These calculated values have been blurred a little, so none is exact

crystal; space group; system; method; remark; result
bixbyite In2O3; Ia-3; aluminum in place of one indium atom paired with magnesium at an indium site; approximate HSE06; -; fixed-charge binding energy for Al_In(0) + Mg_In(0) → Al_In–Mg_In(0) 0.41 eV
monoclinic HfO2; P21/c; complex of substitutional Ba on the Hf site and a vacancy left by a missing O atom at nearest-neighbour separation; approximate HSE06; "the host may rearrange around Ba_Hf–v_O(+2); a lower state of Ba_Hf–v_O(+2) may be missing; the host may rearrange around Ba_Hf(0)"; binding energy (positive if they attract) (Ba_Hf(0) + v_O(+2) → Ba_Hf–v_O(+2)) 1.88 eV